Predictions of a model fitted to DFT for real and hypothetical materials (not simulated directly)

Crystal; Symmetry; Theory; Remark; Result
Bi₂GeO₅(110)/AgAlSe₂(101) stack; -; ML-r²SCAN+rVV10; this method failed a lab check; work of separation 1.14 J/m²
NiZn on GaSb(110); -; ML-r²SCAN with HSE06 band edges; this method failed a lab check; electron barrier 0.30 eV
Bi(01-15)/GeSe(100) stack; -; ML-r²SCAN+rVV10; this method failed a lab check; work of separation 0.40 J/m²
amorphous niobium germanium tantalum oxide (Ge/(Nb+Ge+Ta) = 0.26, Ta/(Nb+Ge+Ta) = 0.25); -; ML-r²SCAN with HSE06's shift; "a learned potential made the glass; this method failed a lab check"; estimated Tauc gap 4.40 eV
amorphous silicon yttrium magnesium oxide (Y/(Si+Y+Mg) = 0.38, Mg/(Si+Y+Mg) = 0.03); -; an ML model of a learned potential; -; density 3.45 g/cm³
Ag(111) on LaOBr(001) (matlockite structure); -; ML-r²SCAN+rVV10 with HSE06 band edges; -; electron barrier 1.36 eV
P63/mmc Ti(10-10) on F-43m GaSb(110); -; ML-r²SCAN+rVV10 with HSE06 band edges; this method failed a lab check; electron barrier 0.41 eV
Ba₂Cu₂As₃S; P4/nmm; ML-r²SCAN; -; estimated band gap 0.00 eV